Predictions of a model fitted to DFT for materials that may not exist:

ML-DFT (r2SCAN) run on a-SiO₂/(Mg,Sr)Ox/a-HfO₂ (Mg:Sr = 50:50 in the interlayer) (remark: a learned potential made the glass; this method failed a lab check; the HfO2 is largely crystalline) finished: threshold voltage shift = -0.820 V
ML-DFT (r2SCAN) run on a-SiO₂/(Dy,In)Ox/a-HfO₂ (Dy:In = 50:50 in the interlayer) (remark: a learned potential made the glass; this method failed a lab check; the HfO2 is largely crystalline) finished: threshold voltage shift = -0.249 V
ML-DFT (r2SCAN) run on a-SiO₂/(P,Ca)Ox/a-HfO₂ (P:Ca = 75:25 in the interlayer) (remark: a learned potential made the glass; this method failed a lab check; the HfO2 is largely crystalline) finished: threshold voltage shift = -0.546 V
ML-DFT (r2SCAN) run on a-SiO₂/(Tc,Ti)Ox/a-HfO₂ (Tc:Ti = 50:50 in the interlayer) (remark: a learned potential made the glass; this method failed a lab check; the HfO2 is largely crystalline) finished: threshold voltage shift = -0.215 V
ML-DFT (r2SCAN) run on a-SiO₂/(La,Sr)Ox/a-HfO₂ (La:Sr = 50:50 in the interlayer) (remark: a learned potential made the glass; this method failed a lab check; the HfO2 is largely crystalline) finished: threshold voltage shift = -0.957 V
ML-DFT (r2SCAN) run on a-SiO₂/(Pm,V)Ox/a-HfO₂ (Pm:V = 75:25 in the interlayer) (remark: a learned potential made the glass; this method failed a lab check; the HfO2 is largely crystalline) finished: threshold voltage shift = -0.419 V
ML-DFT (r2SCAN) run on a-SiO₂/(Tl,Be)Ox/a-HfO₂ (Tl:Be = 75:25 in the interlayer) (remark: a learned potential made the glass; this method failed a lab check; the HfO2 is largely crystalline) finished: threshold voltage shift = -1.034 V
ML-DFT (r2SCAN) run on amorphous SiO2/HfO2 with an oxide layer of 75% Pb and 25% Al (remark: a learned potential made the glass; this method failed a lab check; the HfO2 is largely crystalline) finished: threshold voltage shift = -0.753 V
ML-DFT (r2SCAN) run on a-SiO₂/(Hg,Ca)Ox/a-HfO₂ (Hg:Ca = 50:50 in the interlayer) (remark: a learned potential made the glass; this method failed a lab check; the HfO2 is largely crystalline) finished: threshold voltage shift = -0.921 V
ML-DFT (r2SCAN) run on amorphous SiO2/HfO2 with an oxide layer of 50% Al and 50% P (remark: a learned potential made the glass; this method failed a lab check; the HfO2 is largely crystalline) finished: threshold voltage shift = -0.103 V
ML-DFT (r2SCAN) run on amorphous SiO2/HfO2 with an oxide layer of 75% Al and 25% Mo (remark: a learned potential made the glass; this method failed a lab check; the HfO2 is largely crystalline) finished: threshold voltage shift = 0.130 V
ML-DFT (r2SCAN) run on amorphous SiO2/HfO2 with an oxide layer of 50% Eu and 50% Te (remark: a learned potential made the glass; this method failed a lab check; the HfO2 is largely crystalline) finished: threshold voltage shift = -0.588 V
ML-DFT (r2SCAN) run on a-SiO₂/(Li,Ca)Ox/a-HfO₂ (Li:Ca = 75:25 in the interlayer) (remark: a learned potential made the glass; this method failed a lab check; the HfO2 is largely crystalline) finished: threshold voltage shift = -0.852 V
ML-DFT (r2SCAN) run on amorphous SiO2/HfO2 with an oxide layer of 50% Al and 50% B (remark: a learned potential made the glass; this method failed a lab check; the HfO2 is largely crystalline) finished: threshold voltage shift = 0.027 V
ML-DFT (r2SCAN) run on a-SiO₂/(Ac,Mo)Ox/a-HfO₂ (Ac:Mo = 50:50 in the interlayer) (remark: a learned potential made the glass; this method failed a lab check; the HfO2 is largely crystalline) finished: threshold voltage shift = -0.459 V
ML-DFT (r2SCAN) run on amorphous SiO2/HfO2 with an oxide layer of Bi, at 10.9×10¹⁴ cations/cm² (remark: a learned potential made the glass; this method failed a lab check; the HfO2 is largely crystalline) finished: threshold voltage shift = -0.719 V
ML-DFT (r2SCAN) run on a-SiO₂/(Ag,Sr)Ox/a-HfO₂ (Ag:Sr = 75:25 in the interlayer) (remark: a learned potential made the glass; this method failed a lab check; the HfO2 is largely crystalline) finished: threshold voltage shift = -1.058 V
ML-DFT (r2SCAN) run on a-SiO₂/(W,Zr)Ox/a-HfO₂ (W:Zr = 75:25 in the interlayer) (remark: a learned potential made the glass; this method failed a lab check; the HfO2 is largely crystalline) finished: threshold voltage shift = -0.177 V
ML-DFT (r2SCAN) run on amorphous SiO2/HfO2 with an oxide layer of 50% B and 50% Tm (remark: a learned potential made the glass; this method failed a lab check; the HfO2 is largely crystalline) finished: threshold voltage shift = -0.191 V
ML-DFT (r2SCAN) run on a-SiO₂/(La,Be)Ox/a-HfO₂ (La:Be = 75:25 in the interlayer) (remark: a learned potential made the glass; this method failed a lab check; the HfO2 is largely crystalline) finished: threshold voltage shift = -0.515 V
ML-DFT (r2SCAN) run on a-SiO₂/(Y,Th)Ox/a-HfO₂ (Y:Th = 75:25 in the interlayer) (remark: a learned potential made the glass; this method failed a lab check; the HfO2 is largely crystalline) finished: threshold voltage shift = -0.380 V
ML-DFT (r2SCAN) run on (Li,Sn)Ox-inserted amorphous SiO₂/HfO₂ at a cation dose of 3.6×10¹⁴ cm⁻² (50% Li, 50% Sn) (remark: a learned potential made the glass; this method failed a lab check; the HfO2 is largely crystalline) finished: threshold voltage shift = -0.470 V
ML-DFT (r2SCAN) run on a-SiO₂/(Mo,Li)Ox/a-HfO₂ (Mo:Li = 50:50 in the interlayer) (remark: a learned potential made the glass; this method failed a lab check; the HfO2 is largely crystalline) finished: threshold voltage shift = -0.752 V
ML-DFT (r2SCAN) run on amorphous SiO₂/HfO₂ interface with 3.6×10¹⁴ silicon atoms per cm² added as an oxide layer (remark: a learned potential made the glass; this method failed a lab check; the HfO2 is largely crystalline) finished: threshold voltage shift = -0.112 V
ML-DFT (r2SCAN) run on amorphous SiO2/HfO2 with an oxide layer of 75% Nd and 25% Ta (remark: a learned potential made the glass; this method failed a lab check; the HfO2 is largely crystalline) finished: threshold voltage shift = -0.426 V
ML-DFT (r2SCAN) run on a-SiO₂/(Ge,Tb)Ox/a-HfO₂ (Ge:Tb = 75:25 in the interlayer) (remark: a learned potential made the glass; this method failed a lab check; the HfO2 is largely crystalline) finished: threshold voltage shift = -0.134 V
ML-DFT (r2SCAN) run on amorphous SiO2/HfO2 with an oxide layer of 50% Al and 50% Mg (remark: a learned potential made the glass; this method failed a lab check; the HfO2 is largely crystalline) finished: threshold voltage shift = -0.129 V
ML-DFT (r2SCAN) run on a-SiO₂/(B,Bi)Ox/a-HfO₂ (B:Bi = 50:50 in the interlayer) (remark: a learned potential made the glass; this method failed a lab check; the HfO2 is largely crystalline) finished: threshold voltage shift = -0.603 V
ML-DFT (r2SCAN) run on a-SiO₂/(Sm,Lu)Ox/a-HfO₂ (Sm:Lu = 50:50 in the interlayer) (remark: a learned potential made the glass; this method failed a lab check; the HfO2 is largely crystalline) finished: threshold voltage shift = -0.369 V
ML-DFT (r2SCAN) run on amorphous SiO2/HfO2 with an oxide layer of 50% Ho and 50% Ti (remark: a learned potential made the glass; this method failed a lab check; the HfO2 is largely crystalline) finished: threshold voltage shift = -0.169 V
ML-DFT (r2SCAN) run on amorphous SiO₂/HfO₂ interface with 3.6×10¹⁴ actinium atoms per cm² added as an oxide layer (remark: a learned potential made the glass; this method failed a lab check; the HfO2 is largely crystalline) finished: threshold voltage shift = -0.599 V
ML-DFT (r2SCAN) run on a-SiO₂/(Ti,P)Ox/a-HfO₂ (Ti:P = 75:25 in the interlayer) (remark: a learned potential made the glass; this method failed a lab check; the HfO2 is largely crystalline) finished: threshold voltage shift = -0.207 V